A barium vacancy (V_Ba) in Ba3SbN (P6_3/mmc) was studied in ML-r2SCAN with HSE06 band edges (remark: further charges may be stable), where its (−1/0) CTL above the VBM equals 0.04 eV. A nitrogen atom occupying a selenium lattice site (N_Se) in ordered Mg0.25Cd0.25Hg0.5Se (I-42m) was studied in ML-r2SCAN+rVV10 with HSE06 band edges (remark: further charges may be stable), where its (−1/0) CTL above the VBM equals 0.19 eV.